Predictions of a model fitted to DFT

ML-DFT-r2SCAN run on orthorhombic Sr4Si3Zn (space group No. 25) finished: ρ_calc = 3.60 g cm⁻³
ML-DFT-r2SCAN run on orthorhombic CaRuCo4 (space group No. 65) finished: ρ_calc = 7.10 g cm⁻³